Estimates for ideal, clean interfaces

Crystal, Functional, Remark, Result
NiCl₂(0001)/Bi₂O₂Se(101), ML-r²SCAN+rVV10, -, interface separation energy 0.3 J m⁻²
CoSn₂(100)/MgB₇(001), ML-r²SCAN+rVV10, this method failed a lab check: work of separation, interface separation energy 2.2 J m⁻²
NbRh₃(100)/Na₂S₅(011), ML-r²SCAN+rVV10, this method failed a lab check: work of separation, interface separation energy 3.2 J m⁻²
CuZn(110)/Nb₂O₅(111) interface, ML-r²SCAN+rVV10, this method failed a lab check: a work of adhesion's change between two substrates, work of interfacial separation per unit area 0.7 J m⁻²
TaRu(101)/RbTmO₂(101̄4), ML-r²SCAN+rVV10, this method failed a lab check: work of separation, interface separation energy 1.7 J m⁻²
Cmcm HfSi2(001) on Pbcm PbO(100), ML-r²SCAN+rVV10, this method failed a lab check: work of separation, interface separation energy 0.5 J m⁻²
Zr₂Ni(101)/MgCl₂(0001), ML-r²SCAN+rVV10, this method failed a lab check: work of separation, interface separation energy 0.4 J m⁻²
PdCoO₂(011̄2)/RbLaO₂(0001), ML-r²SCAN+rVV10, this method failed a lab check: work of separation, interface separation energy 0.6 J m⁻²
Fe₂B(001)/WO₃(001), ML-r²SCAN+rVV10, this method failed a lab check: work of separation, interface separation energy 1.3 J m⁻²
TaBO₄(110)/CaGa₄O₇(100), ML-r²SCAN+rVV10, -, interface separation energy 1.8 J m⁻²
P-3m1 Ta2C(01-11) on P63/mmc SrAgP(10-10), ML-r²SCAN+rVV10, this method failed a lab check: work of separation, interface separation energy 1.1 J m⁻²
P63/mmc Co(0001) on Pm-3m NdZn(110), ML-r²SCAN+rVV10, -, interface separation energy 3.1 J m⁻²
Hf₃Al₃C₅(0001)/Pt₃Ge(101), ML-r²SCAN+rVV10, -, interface separation energy 4.4 J m⁻²
MnO₂(100)/Mg₃Sb₂(101̄1), ML-r²SCAN+rVV10, -, interface separation energy 1.4 J m⁻²
Tm(0001)/LuVO₄(100), ML-r²SCAN+rVV10, this method failed a lab check: work of separation, interface separation energy 2.6 J m⁻²
YZn(100)/IrO₂(110), ML-r²SCAN+rVV10, -, interface separation energy 5.7 J m⁻²
P4/mmm TaRu(111) on I-42d MgSiAs2(001), ML-r²SCAN+rVV10, this method failed a lab check: work of separation, interface separation energy 3.5 J m⁻²
Fm-3m La(100) on P63/mmc Ru(10-11), ML-r²SCAN+rVV10, -, interface separation energy 3.9 J m⁻²
Cu(100)/WP₂(010), ML-r²SCAN+rVV10, -, interface separation energy 2.3 J m⁻²
Pnnm CaBr2(010) on P42/mnm SnO2(110), ML-r²SCAN+rVV10, -, interface separation energy 1.2 J m⁻²
Pd(001)/W₅Si₃(101) interface, ML-r²SCAN+rVV10, "this method has passed no lab check, and failed one on pairs that react", work of interfacial separation per unit area 4.5 J m⁻²
Au(001)/tetragonal zirconia-type ZrO₂(101) interface, ML-r²SCAN+rVV10, this method failed a lab check: a work of adhesion's change between two substrates, work of interfacial separation per unit area 0.7 J m⁻²
ferroelectric orthorhombic HfO₂(100)/KI(100), ML-r²SCAN+rVV10, -, interface separation energy 0.5 J m⁻²
Pm-3n W(110) on Pm-3n Mo3Ge(100), ML-r²SCAN+rVV10, -, interface separation energy 5.4 J m⁻²